At the ML-r²SCAN+rVV10 level, a (201) slab of Sn₂CaS₅ in Cmce shows a surface energy γ of 0.45 J/m². At the ML-r²SCAN+rVV10 level, C₁₃H₂₁FO₂ in Cm shows a hole effective mass mp* of 12.7 m_e. At the ML-r²SCAN level, PdNbMnSe₄ in Cm shows an estimated bandgap of 0.00 eV. According to ML-r²SCAN+rVV10, YGd₂LaRb₄Te₈ in C2/c (remark: without LO-TO splitting) has a highest optical phonon frequency at Γ of 157 1/cm.